Approximate values from a learned model for possibly hypothetical materials (not first-principles results)

Calculations on Nb (110)/matlockite-type BiOCl (001) with ML-r2SCAN+rVV10 with HSE06 band edges yield an n-type SBH of -0.09 eV.

With ML-DFT-r2SCAN, we obtain for S6MnSi (P-6m2) an E_form of -0.43 eV atom⁻¹.